Estimates for ideal, clean interfaces

With surrogate r2SCAN+rVV10, we obtain for Rh2P(111) [Fm-3m] on an YI3(0001) [R-3] substrate (remark: this method failed a lab check: work of separation) a W_sep of 0.48 J/m². Calculations on WO3(001) [P4/nmm] on a NbFeSb(100) [F-43m] substrate with surrogate r2SCAN+rVV10 yield a W_sep of 1.3 J/m². With surrogate r2SCAN+rVV10, we obtain for Pb(100) [Fm-3m] on a Cu(111) [Fm-3m] substrate a W_sep of 1.81 J/m². Calculations on SrHg(110) [Pm-3m] on a NbAs(103) [I41md] substrate with surrogate r2SCAN+rVV10 yield a W_sep of 1.57 J/m². Calculations on Cs2PbCl6(100) [Fm-3m] on a Bi2Te2Se(0001) [R-3m] substrate with surrogate r2SCAN+rVV10 yield a W_sep of 0.12 J/m². With surrogate r2SCAN+rVV10, we obtain for NiB(111) [Cmcm] on a Ga(100) [Cmce] substrate a W_sep of 1.7 J/m². With surrogate r2SCAN+rVV10, we obtain for Mo2GaC(0001) [P63/mmc] on a RbLuO2(0001) [R-3m] substrate (remark: this method failed a lab check: work of separation) a W_sep of 0.44 J/m². Calculations on Fm-3m NbN(100) on I4/mmm Rb2CaH4(001) with surrogate r2SCAN+rVV10 (remark: this method failed a lab check: work of separation) yield a W_sep of 0.59 J/m². Calculations on Pnma Pt2Ge3(100) on Pmmm KAuO2(001) with surrogate r2SCAN+rVV10 (remark: this method failed a lab check: work of separation) yield a W_sep of 0.41 J/m². Calculations on a Zn(0001)/MnP-type PdSi(011) stack with surrogate r2SCAN+rVV10 (remark: this method has passed no lab check, and failed one on pairs that react) yield a W_sep of 1.71 J/m². Calculations on Rh(110) [Fm-3m] on a Ni2Si(101) [Pnma] substrate with surrogate r2SCAN+rVV10 yield a W_sep of 4.57 J/m². With surrogate r2SCAN+rVV10, we obtain for PdSb2(100) [Pa-3] on an Ag(100) [Fm-3m] substrate a W_sep of 1.54 J/m².